These calculated values have been blurred a little, so none is exact

Q: What does approximate HSE06 give for nitrogen on the oxygen site in periclase (MgO)?
A: The ε(+3/+1) measured down from the conduction band edge is 6.03 eV.